These calculated values have been blurred a little, so none is exact.

If you need the Ec(film) - Ec(substrate) for orthorhombic Bi2SiO5(100) deposited on monoclinic InGa3N4(010) [wurtzite (11-20)], approximate r2SCAN+rVV10 with HSE06 band edges gives 0.3 eV.
With approximate DFT-r2SCAN, the migration barrier for 3D diffusion for diffusion of O-site S via O vacancies in rock-salt MgO (q=+2) is 2.25 eV.
The Ev(bottom layer) - Ev(top layer) for 1L-PbO/1L-LaOCl (remark: this method failed a lab check: barrier for holes), according to approximate r2SCAN+rVV10 with HSE06 band edges, is -2.1 eV.
The approximate DFT-r2SCAN data give the E_rel (lowest found at r = 4.37 Å, q = -2, zero at the nearest pair) for the Ca-Ca pair (Ca(Al)–Ca(Al)) in w-AlN as about -0.19 eV.
With the approximate DFT-r2SCAN functional, the average segregation energy per defect for the Co Σ5(310) GB with B inserted into cavity 1 works out to -1.9 eV.
The entry for the Li-Ga pair (Li(Zn)–Ga(Zn)) in InGaZnO4 (P2/m, ordered alloy phase) records the approximate DFT-HSE06 Eb (energy released on pairing) for (Ga(Zn)-Li(Zn))^{+1} formed from Ga(Zn)^{+1} + Li(Zn)^{0} as 0.0 eV.
For reference, the approximate DFT-HSE06 Eb (energy released on pairing) for neutral defects for the Sc-Mg pair (Sc(Al)–Mg(Al)) in 2H-AlN is about 0.31 eV.
Evaluating the Ec − EF at the interface for the Ga/F-terminated diamond(001) interface (remark: this method failed its lab check) with approximate r2SCAN with HSE06 band edges gives about 1.79 eV.
Entry for PtSn2 on GaN(000-1) (remark: this method failed its lab check): approximate r2SCAN with HSE06 band edges Ec − EF at the interface = about 1.36 eV.
In the approximate DFT-r2SCAN description of Sr in Ir at 750 K, the strongest segregation energy is about -2.57 eV.
For the Ti-Si pair (Ti(Hf)–Si(Hf)) in monoclinic HfO2 (P21/c), the approximate PBE0 Eb (energy released on pairing) for (Si(Hf)-Ti(Hf))^{0} formed from Si(Hf)^{0} + Ti(Hf)^{0} is about 0.31 eV.
Applied to diffusion of O-site Cl via O vacancies in wurtzite BeO (q=+3) (remark: The guest and the vacancy have formal charges of one sign, so they may repel, and be kept together only by the definition), approximate DFT-HSE06 gives the energy at the top of the highest solute-atom jump as 1.7 eV.
In the approximate DFT-r2SCAN description of diffusion of Ga-site Mg via Ga vacancies in β-Ga2O3 (q=-4) (remark: The guest and the vacancy have formal charges of one sign, so they may repel, and be kept together only by the definition), the migration barrier ΔEm in all three dimensions (upper limit) is 2.35 eV.
With exchange and correlation described by approximate DFT-r2SCAN, the average segregation energy per defect for a Σ = 11 (113) CSL boundary in cobalt (2-fold simulation cell) with Si in place of the tightly packed Co atom and N inserted in void 1 is -0.4 eV.
The approximate DFT-r2SCAN prediction for the migration barrier along [0 0 1] of diffusion of Hf-site W via Hf vacancies in monoclinic HfO2 (q=-2) (remark: The r2SCAN search in the smaller supercell gave a path whose top lies 0.2 eV above this path's highest saddle in that same cell) is about 3.2 eV.
